Neural-network predictions for materials that may not exist (not simulated directly):

We ran ML-r2SCAN on crystalline Ga on amorphous HfO2 with 7 O/nm² between them (remark: a learned potential made the glass) and found that its work per unit area to separate the interface without relaxation is 3.06 J/m^2. We ran ML-r2SCAN on Pd₃As₂O₈ in P-1 and found that its effective mass of a hole (m*h) is 4.6 m_e. When RhRu₃Ni₄Ga₄ in P-3m1 is calculated with ML-PBEsol, from the Fermi surface, the mean plasma frequency is 3.74 eV. When amorphous Hf42Zr33Y15Ti10 oxide is calculated with ML-r2SCAN+rVV10 (remark: a learned potential made the glass), the elastic modulus is 138 GPa. When Sn₂TiO₆ in Cmmm is calculated with an ML model of a calculation of effective masses (r2SCAN on HSE06's structure, without spin-orbit coupling), the average hole effective mass is 1.64 m_e. We ran ML-r2SCAN+rVV10 on the (40-1) surface of Na2SI4 in C2/m and found that its VBM depth below vacuum is 6.02 eV. When a dilute Ca dopant in Sb (antimony) in R-3m is calculated with ML-r2SCAN+rVV10, the solution enthalpy referenced to the pure solute element is -1.09 eV. We ran an ML model of a dielectric-dependent hybrid + SOC on β-Al₀.₅In₀.₅GaO₃/β-(Al₀.₁₂₅Ga₀.₈₇₅)₂O₃, strained to β-Al₀.₇₅In₀.₅Ga₀.₇₅O₃ (001) (remark: this method failed a lab check) and found that its Ev(β-Al₀.₅In₀.₅GaO₃) - Ev(β-Al₀.₂₅Ga₁.₇₅O₃) is 0.13 eV. We ran ML-r2SCAN+D3 on amorphous Sb18Si4Se35Te43 (remark: a learned potential made the glass) and found that its formation energy per atom is -0.05 eV per atom. We ran ML-r2SCAN with HSE06 band edges on the Cu₃Se₂/AlN(0001) metal-semiconductor junction (remark: this method failed a lab check) and found that its Ec − EF at the interface is 2.15 eV. We ran ML-r2SCAN+rVV10 on amorphous Zr54Co34Hf12 oxide (remark: a learned potential made the glass) and found that its ρ is 6.12 g/cm3. We ran ML-r2SCAN+rVV10 with HSE06 band edges on the point defect V_Br in PrOBr (praseodymium oxybromide) in P4/nmm (remark: further charges may be stable; 4f levels left out) and found that its charge-state transition level (0/−) referenced to the VBM is 4.86 eV. We ran ML-r2SCAN on the neutral point defect V_Sn in Sn₈ScFe₃Mg₂ in C2/m (Sn-rich limit) and found that its formation enthalpy is 0.58 eV. We ran ML-r2SCAN+rVV10 on amorphous 67.4WO₃·25.7TiO₂·7Ta₂O₅ (remark: a learned potential made the glass) and found that its ρ is 5.37 g/cm3. We ran ML-r2SCAN on LaYMgO4 in P4122 and found that its conduction-band effective mass is 0.66 m_e. We ran ML-r2SCAN+rVV10 on Ru₃CdRbCs₄Cl₁₈ in I-4m2 and found that its effective mass of a hole (m*h) is 9.8 m_e. When LiBe3Zn6Ga2Ni10 in Cm is calculated with ML-r2SCAN, the incompressibility is 158 GPa. We ran ML-r2SCAN on a-Zr₅Ge₃₃Te₆₂ (remark: a learned potential made the glass) and found that its static dielectric constant is 27.9. When Ca₄La₂Te₁₀Pb₂W in P-1 (300 K) is calculated with ML-r2SCAN+rVV10, the isotope-pure lattice thermal conductivity (LTC) is 0.85 W m⁻¹ K⁻¹. We ran ML-r2SCAN+rVV10 on the TaS₂I₂ bilayer (remark: this method failed a lab check) and found that its work of adhesion is 0.227 J/m^2. When ZrO₂ with a largely disordered Rh₃Y metal gate is calculated with ML-r2SCAN (remark: a learned potential made the glass), the work per unit area to separate the interface without relaxation is 3.74 J/m^2. We ran ML-r2SCAN on Pt with Bi in solid solution (400 K) and found that its ΔG_seg at grain boundaries is -0.76 eV. We ran ML-r2SCAN+rVV10 on CaScBi in P4/nmm and found that its formation enthalpy is -0.79 eV per atom. When Sr₀.₅Pb₀.₅Sn₀.₇₅Ti₀.₂₅O₃/LaSc₀.₅Y₀.₅O₃, strained to NaSbO₃ (001) is calculated with an ML model of a dielectric-dependent hybrid + SOC (remark: this method failed a lab check), the Ec(LaSc₀.₅Y₀.₅O₃) - Ec(Sr₀.₅Pb₀.₅Sn₀.₇₅Ti₀.₂₅O₃) is 1.96 eV.